Learned estimates of DFT results for materials that may not exist.

silver containing dissolved magnesium at 800 kelvin was studied in ML-r2SCAN, where its free energy of grain boundary segregation equals -0.13 eV.
SmAgPoTe (space group P21/c) was studied in ML-r2SCAN+rVV10, where its enthalpy of formation equals -1.02 eV atom⁻¹.
HfScTa10Sb2As2 (space group Cmcm) was studied in ML-r2SCAN, where its ρ(300 K) equals 67 μΩ cm.
Within ML-r2SCAN, the thallium plutonium tantalum oxide Tl2PuTa3O12 (space group R-3m) is found to have a conduction-band effective mass of 2.37 mₑ.
Within ML-r2SCAN with HSE06 band edges, the point defect O_S in Cu2ZnGeS4 (space group C2/c) (remark: further charges may be stable) is found to have a transition level ε(+/0) measured from the VBM of 0.01 eV.
Within ML-r2SCAN, Zn8InCu5SbPd4 (space group Pmmm) is found to have a modulus of rigidity (G) of 35.4 GPa.
SnSb4Se4 (space group P-3m1) was studied in ML-r2SCANh, where its estimated energy band gap equals 0.12 eV.
The neutral point defect V_Sb in SbZnO3 (space group P21/m) (Sb-rich) was studied in ML-r2SCAN+U, where its formation energy equals 3.74 eV.
S vacancy in Li2AgSbS4 (space group I-42m) was studied in ML-HSE06 (remark: further charges may be stable), where its transition level ε(0/-) measured from the VBM equals 2.22 eV.
Within ML-HSE06, the cadmium zirconium oxide Cd35ZrO36 (space group P3m1) is found to have an estimated energy band gap of 0.00 eV.
Within ML-HSE06, Na2HgSnTe2Se2 (space group C2) is found to have an estimated energy band gap of 1.63 eV.
monolayer GaS on Al(100) was studied in ML-r2SCAN+rVV10, where its energy per unit area to separate the interface into unrelaxed slabs equals 0.27 J m-2.